Learned estimates of DFT results for real and hypothetical materials.

ML-r2SCAN+rVV10 predicts that MgS3Si in P21/c has a Young's modulus of 49.8 GPa.